Machine-learning estimates, not calculations

| compound | symmetry | system | functional | remark | result |
|---|---|---|---|---|---|
| m-HfO$_2$ | - | (Ti$_{\mathrm{Hf}}$–Cu$_{\mathrm{i}}$) defect complex | estimated HSE06 hybrid DFT | shallow levels aren't counted | (1−/2−) double acceptor level above the valence band 5.28 eV |
| monoclinic Ga$_2$O$_3$ | - | (C$_{\mathrm{Ga}}$–Li$_{\mathrm{Ga}}$) defect complex | ML-HSE06 hybrid DFT | - | pair binding energy (> 0 is attractive) for C$_{\mathrm{Ga}}^{1+}$ + Li$_{\mathrm{Ga}}^{2-}$ -> (C$_{\mathrm{Ga}}$–Li$_{\mathrm{Ga}}$)$^{1-}$ 1.4 eV |
| wurtzite BeO | P6$_3$mc | diffusion of interstitial S, q = +2 | surrogate HSE06 hybrid DFT | - | migration barrier 1.86 eV |
| wurtzite AlN | P6$_3$mc | diffusion of interstitial vanadium, q = 0 | ML-r2SCAN meta-GGA | - | migration barrier 1.9 eV |